Surrogate-model predictions

film of ZrTe2 (0001) (P-3m1) on NiSb (10-10) (P6_3/mmc) by ML-estimated r²SCAN+rVV10 => work of separation 0.37 J/m²
CuZn (110)/Ta2C (01−11) interface by ML-estimated r²SCAN+rVV10 (remark: this method has passed no lab check, and failed one on pairs that react) => work of separation 3.05 J/m²
film of TiAl (110) (P4/mmm) on Pb (111) (Fm-3m) by ML-estimated r²SCAN+rVV10 => work of separation 1.73 J/m²
film of PtIn2 (111) (Fm-3m) on ZrMo2 (100) (Fd-3m) by ML-estimated r²SCAN+rVV10 => work of separation 3.14 J/m²
film of LaTe (100) (Fm-3m) on CsCuO (100) (Cmcm) by ML-estimated r²SCAN+rVV10 (remark: this method failed a lab check: work of separation) => work of separation 0.82 J/m²
film of V3Ge (110) (Pm-3n) on CsICl2 (11-20) (R-3m) by ML-estimated r²SCAN+rVV10 (remark: this method failed a lab check: work of separation) => work of separation 2.19 J/m²
film of TiW (111) (Fd-3m) [bcc (111)] on W (110) (Im-3m) by ML-estimated r²SCAN+rVV10 => work of separation 4.97 J/m²
film of BaPd (010) (Cmcm) on InNbO4 (010) (P2/c) by ML-estimated r²SCAN+rVV10 (remark: this method failed a lab check: work of separation) => work of separation 1.4 J/m²
film of SrNbO3 (010) (Pnma) on SrZrO3 (101) (Pnma) by ML-estimated r²SCAN+rVV10 (remark: this method failed a lab check: work of separation) => work of separation 2.9 J/m²
P63/mcm Y5Ge3(0001) on P-6m2 WN(0001) by ML-estimated r²SCAN+rVV10 => work of separation 4.52 J/m²
Ag (001)/Bi2O3 (010) interface by ML-estimated r²SCAN+rVV10 (remark: this method failed a lab check: a work of adhesion's change between two substrates) => work of separation 0.67 J/m²
W(110) on In2O3(01−12) (corundum structure) by ML-estimated r²SCAN+rVV10 (remark: this method failed a lab check: a work of adhesion's change between two substrates) => work of separation 3.06 J/m²
film of SrTl (111) (Pm-3m) on Al (110) (Fm-3m) by ML-estimated r²SCAN+rVV10 => work of separation 1.38 J/m²
film of KDyS2 (10-14) (R-3m) on SiGe (110) (F-43m) by ML-estimated r²SCAN+rVV10 => work of separation 0.76 J/m²
film of Ba2Nb5O9 (001) (P4/mmm) on AlGaAs2 (112) (P-4m2) [zincblende (110)] by ML-estimated r²SCAN+rVV10 (remark: this method failed a lab check: work of separation) => work of separation 0.9 J/m²
film of Zr2Se (010) (Pnnm) on GaGeTe (0001) (R-3m) by ML-estimated r²SCAN+rVV10 (remark: this method failed a lab check: work of separation) => work of separation 1.32 J/m²
film of Ti3InN (100) (Pm-3m) on SrZn2As2 (10-11) (P-3m1) by ML-estimated r²SCAN+rVV10 (remark: this method failed a lab check: work of separation) => work of separation 1.93 J/m²
film of BaGeF6 (10-10) (R-3m) on BeS (110) (F-43m) by ML-estimated r²SCAN+rVV10 => work of separation 0.26 J/m²
film of ThN (100) (Fm-3m) on YSi2 (10-10) (P6/mmm) by ML-estimated r²SCAN+rVV10 => work of separation 1.9 J/m²
Pbam Y4C5(100) on Pmn21 Cu2ZnSiS4(010) by ML-estimated r²SCAN+rVV10 (remark: this method failed a lab check: work of separation) => work of separation 1.09 J/m²
film of Mo3Ge (100) (Pm-3n) on ZrRh3 (100) (Pm-3m) by ML-estimated r²SCAN+rVV10 => work of separation 5.08 J/m²
film of Co2MnGa (100) (Fm-3m) on WN (10-10) (P-6m2) by ML-estimated r²SCAN+rVV10 => work of separation 3.84 J/m²
film of LaRh (010) (Cmcm) on NbN (10-12) (P-6m2) by ML-estimated r²SCAN+rVV10 => work of separation 3.59 J/m²
P63/mmc Lu(10-10) on P-6m2 TaN(10-10) by ML-estimated r²SCAN+rVV10 => work of separation 3.49 J/m²
film of Ti (10-11) (P6_3/mmc) on ZnTiO3 (0001) (R-3) by ML-estimated r²SCAN+rVV10 (remark: this method failed a lab check: work of separation) => work of separation 2.81 J/m²
film of LaRu2 (111) (Fd-3m) on V8N (100) (P4_2/mnm) by ML-estimated r²SCAN+rVV10 => work of separation 3.41 J/m²
P42/mnm Ti2N(210) on Fm-3m HgPo(100) by ML-estimated r²SCAN+rVV10 => work of separation 2.63 J/m²
film of YGa2 (0001) (P6/mmm) on HfB2 (11-20) (P6/mmm) by ML-estimated r²SCAN+rVV10 => work of separation 3.04 J/m²
film of RbNdS2 (10-11) (R-3m) on BAs (110) (F-43m) by ML-estimated r²SCAN+rVV10 => work of separation 0.44 J/m²
film of TiSi2 (001) (Fddd) on MoS2 (0001) (R3m) by ML-estimated r²SCAN+rVV10 (remark: this method failed a lab check: work of separation) => work of separation 0.68 J/m²
film of Ta2AlC (0001) (P6_3/mmc) on LaAsTe (101) (Pnma) by ML-estimated r²SCAN+rVV10 (remark: this method failed a lab check: work of separation) => work of separation 2.05 J/m²
film of ZrB2 (10-11) (P6/mmm) on NdPt2 (110) (Fd-3m) by ML-estimated r²SCAN+rVV10 => work of separation 3.36 J/m²